Estimates for ideal, clean interfaces

| formula | functional | remark | result |
|---|---|---|---|
| tetragonal CdSiAs₂(110) covered by hexagonal Nb₂GaC(0001) | ML-r²SCAN+rVV10 | this method failed a lab check: work of separation | work of separation (WoS) 3.14 J/m2 |
| cubic RbCaF₃(100) covered by hexagonal Mg(101̄0) | ML-r²SCAN+rVV10 | this method failed a lab check: work of separation | work of separation (WoS) 0.59 J/m2 |
| Sr(111) deposited on La-terminated La₂SiO₅(010) (X1 oxyorthosilicate structure) | ML-r²SCAN+rVV10 | this method failed a lab check: a work of adhesion's change between two substrates | interfacial cleavage energy 0.76 J/m2 |
| Pm-3m LaMg(110) on Pm-3m HfIr3(110) | ML-r²SCAN+rVV10 | - | work of separation (WoS) 4.49 J/m2 |